| Formula | Symmetry | Functional | Electrical resistivity at 300 K [micro-ohm cm] |
|---|---|---|---|
| Au$_{2}$Mn$_{6}$Zr$_{3}$C$_{2}$N$_{2}$ | Imm2 | ML-PBEsol | 111 |
| LaIn2Fe9 | P63/mmc | ML-r2SCAN | 47 |
| Sc$_{8}$GaSn$_{12}$Pd$_{3}$ intermetallic | P3m1 | ML-r2SCAN | 54 |
| FeNi$_{2}$Cu$_{2}$ intermetallic | I4/mmm | ML-r2SCAN | 3.33 |
| BaZn$_{2}$ intermetallic | Imma | ML-r2SCAN | 86 |
| Os$_{8}$WTaHf$_{2}$Y$_{4}$ | P4/mmm | ML-r2SCAN | 8.9 |
| Gd$_{6}$B$_{2}$Pt$_{8}$Pb$_{3}$ | P4/mbm | ML-r2SCAN | 72 |
| SrCa3Cu4 | Pmm2 | ML-r2SCAN | 13.0 |